Ir5Mg4Cr (P4/mmm) | ML-DFT-r2SCAN | stiffness coefficient c44: 119 GPa
Ba15Ge3Pd2Rh4 (Pca21) | ML-DFT-r2SCAN | lowest free-carrier plasma energy: 0.8 eV
Y6MnLa2 (P-62m) | ML-DFT-r2SCAN | logarithmic volume derivative of the magnetic moment: 0.6
LaSe2 (C2/m) | ML-r2SCAN shifted to the HSE06 gap with spin–orbit coupling | direct absorption onset at α = 10 μm⁻¹: 2.4 eV
Fe2PdAu (F-43m), (110) surface | ML-DFT-r2SCAN | half the trace of the surface stress tensor (tensile positive): 2.0 N/m
ThOs2Si2 (P4/nmm) | ML-DFT-r2SCAN | imaginary part of the interband dielectric function at 0.75 eV: 27
Rh4PdIn3 (P4/mmm) | ML-DFT-r2SCAN | longitudinal wave velocity: 4.8 km s⁻¹
Fe2P3O10Cl (C2) | ML-DFT-r2SCAN | F_vib(50 K): 90 meV/atom
SrS10 (Cmc21) | ML-DFT-r2SCAN | Debye temp.: 197 K
Tl2MoBr2Cl4 (I4/mmm) | ML-r2SCAN+U+rVV10 | hole effective mass mh* in the (001) plane: 1.9 mₑ
ScCo2Pd (P4/mmm) | ML-DFT-r2SCAN | ρ0 × λ: 14 ×10⁻¹⁶ Ω m²
BaWTeO5F2 (P21/c), Cl_O, in the growth environment that most promotes this defect | ML-r2SCAN with HSE06 band edges (remark: further charges may be stable) | defect formation energy of the +1 charge state for EF at the valence band edge: -1.2 eV
LuZrGe (Pnma) | ML-DFT-r2SCAN | total magnetic moment per atom: 0.03 μ_B/atom
AlF3 (R-3c), H_i, in the growth environment that most promotes this defect | ML-r2SCAN with HSE06 band edges (remark: further charges may be stable) | defect formation energy of the -1 charge state for EF at the valence band edge: 10.7 eV
Ca3S2Se (Immm) | ML-r2SCAN+rVV10 and r2SCAN | infrared intensity IIR of the strongest IR-active phonon: 679 km/mol
Mg3Zr2O7 (I4/mmm) | ML-r2SCAN+rVV10 | predicted smallest direct gap: 3.5 eV